{"compound": "PdSeO₄", "space_group": "C2/c", "system": "hydrogen interstitial defect (Hᵢ)", "method": "ML-r2SCAN with HSE06 band edges", "remark": "further charges may be stable", "trap level Et − Ev (1+/0) [eV]": 1.00}
{"compound": "non-crystalline silicon yttrium aluminum oxide (Y/(Si+Y+Al) = 0.25, Al/(Si+Y+Al) = 0.14)", "method": "an ML model of a learned potential", "density [g/cm³]": 3.04}
{"compound": "MgV10Cu7", "space_group": "Amm2", "method": "ML-r²SCAN", "estimated band gap [eV]": 0.00}
{"compound": "TiSO₇Se", "space_group": "P-3", "method": "ML-r2SCAN and r2SCAN+rVV10", "low-frequency dielectric constant": 13.9}
{"compound": "Ga₃MgBTe₇", "space_group": "P-1", "method": "ML-r²SCAN", "modulus of rigidity (G) [GPa]": 14.6}
{"compound": "(001)-oriented Zn₂Be₈EuSi₄Ge₂ surface", "space_group": "I4/mmm", "method": "ML-RPBE", "E_ads(O) from RPBE [eV]": -0.60}
{"compound": "Pd(001) on rutile-type TiO₂(101)", "method": "ML-r2SCAN+rVV10 with HSE06 band edges", "Schottky barrier to the conduction band [eV]": 0.85}
{"compound": "non-crystalline Se-As-Sb-Te (14 at.% As, 9 at.% Sb and 8 at.% Te, balance Se)", "method": "ML-r2SCAN+D3", "remark": "a learned potential made the glass", "energy of formation per atom [eV per atom]": 0.01}
{"compound": "film of tetragonal TiGa₃(112) on rhombohedral Ni₃S₂(21-31)", "method": "ML-r2SCAN+rVV10", "remark": "this method failed a lab check", "separation work [J m-2]": 2.02}
{"compound": "(011)-oriented Pt₅SrGe₂ surface", "space_group": "Immm", "method": "ML-r²SCAN", "vacuum work function [eV]": 3.36}
{"compound": "amorphous Al87Hf13 oxide", "method": "ML-r²SCAN", "remark": "a learned potential made the glass", "static dielectric constant": 9.9}
{"compound": "In2SnO5", "space_group": "Cmcm", "system": "Rh on In's site, in the growth that favours it most", "method": "ML-r2SCAN with HSE06 band edges", "remark": "further charges may be stable", "defect formation energy E^f for a mid-gap Fermi level [eV]": 0.24}